At the ML-r²SCAN+U+rVV10 and HSE06 level, Fe$_{2}$SbAs$_{3}$F$_{24}$ in P1, #1 shows a static permittivity of 4.71.
At the ML-r²SCAN level, the ZnO (000-1)/Tb interface shows an interface energy of -7.10 J/m².
At the ML-r²SCAN level, Ba$_{3}$In$_{2}$MoO$_{9}$ (barium indium molybdenum oxide) in Immm, #71 shows a shear modulus of 72 GPa.
According to ML-r²SCAN, CaMg(ZrO3)2 in R-3 has a mean lattice thermal conductivity with one isotope of each element at 300 K by the Boltzmann equation in r2SCAN of 6.4 W/(m K).
At the ML-r²SCAN level, intermetallic Mg$_{8}$Ga$_{2}$In in Imm2, #44 shows a bulk modulus of 45.7 GPa.
According to ML-r²SCAN+rVV10, the RuAl (110)/1L BiOI junction has a unrelaxed work of separation of 0.70 J/m².
At the ML-r²SCAN level, the (001) face of SrCu$_{3}$Si (strontium copper silicide) in Imma, #74 shows a surface energy of 0.99 J/m2.
According to ML-r²SCAN with HSE06 band edges, the ZnS (110)/Ti$_{2}$Pd$_{3}$ interface (remark: this method failed a lab check) has an electron barrier of 1.22 eV.
According to ML-r²SCAN, amorphous In$_{0.69}$Sn$_{0.22}$Ga$_{0.09}$O$_{1.61}$ (remark: a learned potential made the glass) has a static dielectric constant of 15.6.
At the ML-r²SCAN+rVV10 level, Sr2Al3 in Cmcm shows a predicted band gap of 0.00 eV.
At the ML-r²SCAN level, a dilute Al solute in Nb in Im-3m shows a heat of solution from its element of -0.75 eV.
At the ML-r²SCAN level, BaNa$_{2}$BTeS$_{3}$ in P1, #1 (temperature: 300 K) shows an isotopically pure lattice thermal conductivity of 0.57 W/(m K).
According to ML-r²SCAN, intermetallic Y$_{2}$MgCo$_{9}$ in R3m, #160 has a plasma frequency of 3.19 eV.
According to ML-r²SCAN+rVV10, the Pd (110)/1L BiOI junction has a unrelaxed work of separation of 1.08 J/m².
At the ML-r²SCAN+rVV10 level, the (111) face of Zr$_{3}$NbO (zirconium niobium oxide) in Pm-3m, #221 shows a surface energy of 2.13 J/m2.
At the ML-r²SCAN+rVV10 level, B-type pentoxide-structured Ta$_{2}$O$_{5}$ (100) with a Sb (0001) overlayer (remark: this method failed a lab check) shows a work of separation of 0.32 J/m².
According to ML-HSE06 + spin-orbit coupling, Al0.6875Ga0.3125N/ZnO on GaN(10−10) (remark: this method failed a lab check) has an electron barrier from the first layer into the second of -1.07 eV.
At the ML-r²SCAN+rVV10 with HSE06 band edges level, Fm-3m SrF2(111) on R-3m YOF(0001) shows a valence offset (film less substrate) of -2.48 eV.
At the ML-r²SCAN level, La3Ir on amorphous Al2O3 with 7 O/nm² between them (remark: a learned potential made the glass; this method failed a lab check) shows an effective work function of 3.18 eV.
At the ML-r²SCAN level, the (11-1) face of Pb$_{2}$Y$_{15}$Rh$_{15}$O$_{48}$ (lead yttrium rhodium oxide) in P1, #1 shows a surface energy of 1.49 J/m2.
According to ML-r²SCAN, the Au–Ga antisite pair in intermetallic Ca$_{2}$Ga$_{9}$Au$_{10}$ in P-3m1, #164 (charge: 0) has an energy to exchange two nearby atoms of 0.10 eV.
According to ML-r²SCAN, amorphous Mg56La38Si6 oxide (remark: a learned potential made the glass) has a predicted gap with tail states of 3.75 eV.
At the ML-r²SCAN level, a dilute Ir solute in In in I4/mmm shows a heat of solution from its element of 0.75 eV.
At the ML-r²SCAN+rVV10 with HSE06 band edges level, the Cs$_{2}$S (001)/InAs (110) interface shows a valence offset (film less substrate) of -0.56 eV.
According to ML-HSE06 + spin-orbit coupling, the junction between Ga$_{0.625}$In$_{0.375}$As and Zn$_{0.6875}$Cd$_{0.3125}$Se$_{0.25}$Te$_{0.75}$ (substrate: GaAs(110)) (remark: this method failed a lab check) has an electron barrier from the first layer into the second of 0.44 eV.
At the ML-r²SCAN+U level, Ca$_{2}$RhVO$_{6}$ (calcium rhodium vanadium oxide) in P2$_{1}$/c, #14 shows a hole mass of 3.4 m_e.
According to ML-r²SCAN, intermetallic CaLa$_{2}$Zn$_{9}$ in R-3m, #166 has a predicted band gap of 0.00 eV.
According to ML-HSE06, a (010)-oriented double perovskite Ca$_{2}$ScNbO$_{6}$ surface (from the bulk band edges) has an ionization energy of 7.72 eV.
At the ML-r²SCAN+D3 level, amorphous As$_{11}$Ge$_{35}$Se$_{41}$Si$_{13}$ (remark: a learned potential made the glass) shows a formation energy of -0.10 eV/atom.
At the ML-r²SCAN level, intermetallic Zr$_{3}$Sc$_{3}$PtAu$_{5}$ in P1, #1 shows a predicted band gap of 0.00 eV.
According to ML-r²SCAN+rVV10, Ca$_{12}$YIn$_{2}$As$_{3}$Se$_{12}$ in I4/m, #87 has an energy of formation of -1.98 eV/atom.
According to ML-r²SCAN, intermetallic ZrZn$_{16}$Ag$_{2}$Au$_{4}$ in P4/nmm, #129 has a plasma frequency of 4.96 eV.